ML estimates (not simulated directly)

Sr4Sc2VPO12 in C2/c
functional: ML-r2SCAN meta-GGA
m<sub>h</sub>*: 2.89 m_e

barium peroxide (001) grown on ScAl<sub>3</sub>C<sub>3</sub> (10-10)
functional: ML-r2SCAN+rVV10 with HSE06 band edges
VBO (BaO<sub>2</sub> − ScAl<sub>3</sub>C<sub>3</sub>): -2.01 eV

potassium tantalate/Na<sub>0.5</sub>Ag<sub>0.5</sub>TaO<sub>3</sub> interface, (001) orientation, at the in-plane lattice constant of SrTiO<sub>3</sub>
functional: an ML model of a dielectric-dependent hybrid+SOC
remark: this method failed a lab check
VBO (KTaO<sub>3</sub> − Na<sub>0.5</sub>Ag<sub>0.5</sub>TaO<sub>3</sub>): -0.73 eV

copper gallium diselenide (110) on a La<sub>3</sub>TaO<sub>7</sub> (001) substrate
functional: ML-r2SCAN+rVV10
remark: this method failed a lab check
work of separation (WoS): 1.08 J m-2